Formula  Space group  Functional  me* [m_e]
Ag2Mo3O10  C2/c  ML-DFT (r2SCAN)  4.2